Machine-learning estimates, not calculations

Compound	Functional	Remark	Work of separation [J/m2]
tetragonal FeNi(001) covered by C15 MgCu<sub>2</sub>(100)	ML-r²SCAN+rVV10	-	2.9
cubic SrS(100) covered by cubic C(111)	ML-r²SCAN+rVV10	-	1
chalcopyrite AgGaTe<sub>2</sub>(110) covered by fcc Pt(111)	ML-r²SCAN+rVV10	this method failed a lab check: work of separation	2
F-43m GaAs(111)B on R-3m Cs2O(0001)	ML-r²SCAN+rVV10	-	0.6